Machine-learning estimates, not calculations

| Compound | Space group | System | Method | Remark | Result |
|---|---|---|---|---|---|
| anatase TiO2 | I41/amd | complex of an As_Ti substitution and an extra, interstitial Cu atom | ML-estimated HSE06 | - | binding energy (positive if they attract) (As_Ti(+1) + Cu_i(+1) → As_Ti–Cu_i(+2)) 0.19 eV |
| Si2N2O | Cmc21 | carbon migration by the interstitial mechanism, orthorhombic, charge +4 | ML-predicted r2SCAN | - | long-range migration barrier 1.86 eV |
| MgO | Fm-3m | La substituting for Mg adjacent to In on the Mg sublattice | ML-predicted HSE06 | - | binding energy in the neutral charge state 0.45 eV |
| 4H-SiC | P63mc | Au on C's site next to Pd on C's site | ML-predicted HSE06 | - | binding energy for Au_C(0) + Pd_C(+1) → Au_C–Pd_C(+1) 1.38 eV |
| quartz-type GeO2 | - | one Mn atom in place of a host Ge atom next to substitutional Sn on the Ge site | surrogate HSE06 | shallow levels aren't counted | +1/0 ionization level above the VBM 2.24 eV |
| bixbyite Y2O3 | - | Na_i in charge state +1 | ML-predicted r2SCAN | - | migration barrier 1.27 eV |
| monoclinic HfO2 | - | interstitial K next to interstitial N | estimated HSE06 | shallow levels aren't counted | distance of the +4/+3 level below the conduction band 4.83 eV |
| β-Ga2O3 | - | Zn on Ga's site next to interstitial Cl | surrogate HSE06 | - | fixed-charge binding energy (q = -2) 0.06 eV |